Machine-learning estimates, not calculations

ML-estimated HSE06 run on rutile TiO2 [P42/mnm], As on O's site next to interstitial Cl (remark: shallow levels aren't counted) finished: transition level above valence band (0/-1) = 2.29 eV